Machine-learning estimates for real and hypothetical materials (not calculations):

cubic HfCu₂Sc (No. 225); ML-r2SCAN; C44: 58.6 GPa
monoclinic TlNa₃K₂Cl₆ (No. 12); ML-r2SCAN+rVV10; C44: 12.7 GPa
cubic NbMo₂N₄ (No. 227); ML-r2SCAN; C44: 118.6 GPa
rhombohedral ZnGaIrLa (No. 160); ML-r2SCAN; C44: 23.9 GPa
orthorhombic Ag₂Zr₃Mg₂ (No. 65); ML-r2SCAN; C44: 42.5 GPa
orthorhombic AlCoBeO₄ (No. 62); ML-r2SCAN+U; C44: 166.5 GPa
tetragonal Pd₂VTiCa (No. 119); ML-r2SCAN; C44: 31.8 GPa
trigonal Co₂DySi₂ (No. 164); ML-r2SCAN; C44: 110.2 GPa